| compound | space group | case | functional | remark | result |
|---|---|---|---|---|---|
| CaSn2O5 | Cccm | - | ML-r²SCAN | - | high-frequency dielectric constant ε∞ 3.58 |
| Cd(0001)/LiGaO2(100) | - | - | ML-r2SCAN+rVV10 with HSE06 band edges | - | φBn 1.74 eV |
| amorphous silicon aluminum scandium titanium oxide (Si0.41Al0.3Sc0.22Ti0.07O1.74) | - | - | ML-r²SCAN | a learned potential made the glass | predicted electronic band gap taking tail states into account 3.45 eV |
| Ti9Ga3Co2Ni4W12 | #139 | - | ML-r²SCAN | - | shear modulus μ 95 GPa |
| 2L-GaCI | - | - | ML-r2SCAN+rVV10 | this method failed a lab check | separation energy per unit area 0.257 J m-2 |
| double perovskite Sr2ScNbO6 | #14 | (112) face | ML-r²SCAN | - | surface energy γ 1.31 J m-2 |
| Rb3Bi3Cl4F8 | P-1 | - | ML-r²SCAN | - | bulk modulus 24.0 GPa |
| interface of GaP with InGaAs (37.5% In) on Ge(110) | - | - | ML-HSE06+SOC | this method failed a lab check | Ec(In0.375Ga0.625As) - Ec(GaP) -0.39 eV |